Estimates for ideal, clean interfaces

At the ML-predicted r2SCAN+rVV10 level, P-3m1 HfS2(0001) on R-3m Sr2NI(0001) shows a work of separation (WoS) of 0.2 J/m². According to ML-predicted r2SCAN+rVV10, the barium tungstate (101)–aluminum(111) interface (remark: this method failed a lab check: a work of adhesion's change between two substrates) has an interfacial cleavage energy of 0.6 J/m². At the ML-predicted r2SCAN+rVV10 level, cubic YZn(100) on a trigonal BaMg2Bi2(0001) substrate (remark: this method failed a lab check: work of separation) shows a work of separation (WoS) of 1.7 J/m². At the ML-predicted r2SCAN+rVV10 level, delafossite PtCoO2(01-12) on a cubic Co2MnSi(111) substrate shows a work of separation (WoS) of 3.1 J/m². At the ML-predicted r2SCAN+rVV10 level, hexagonal zirconium(0001) on a fluorite thorium dioxide (110) substrate (remark: this method failed a lab check: work of separation) shows a work of separation (WoS) of 1.5 J/m². At the ML-predicted r2SCAN+rVV10 level, rhombohedral bismuth telluride (0001) on a zinc-blende beryllium telluride (111)A substrate shows a work of separation (WoS) of 0.7 J/m². According to ML-predicted r2SCAN+rVV10, P21/m TaSe3(10-1) on P63/mmc Zr2N2S(0001) (remark: this method failed a lab check: work of separation) has a work of separation (WoS) of 0.3 J/m². According to ML-predicted r2SCAN+rVV10, fluorite-type mercuric fluoride (110) on a PuBr3-type dysprosium chloride (010) substrate has a work of separation (WoS) of 0.3 J/m².